Estimates for ideal, clean interfaces

compound & method & remark & ideal work of separation [J m-2] \\
\hline
ZnSe(111)A (F$\bar{4}$3m) with an AgCuS(001) (Cmcm) overlayer & ML-predicted r2SCAN+rVV10 & - & 1.5 \\
P4/mmm MnIr(112) on I41/amd TiO2(101) & ML-predicted r2SCAN+rVV10 & this method failed a lab check: work of separation & 1.7 \\
TiTc(100) (Pm$\bar{3}$m) with a LaTe(100) (Fm$\bar{3}$m) overlayer & ML-predicted r2SCAN+rVV10 & - & 2.4 \\
Immm V3B4(001) on R-3m CuCrO2(1-102) & ML-predicted r2SCAN+rVV10 & this method failed a lab check: work of separation & 2.5 \\
PdCoO$_2$(01$\bar{1}$5) (R$\bar{3}$m) with a FeAl$_6$(001) (Cmcm) overlayer & ML-predicted r2SCAN+rVV10 & - & 3.9 \\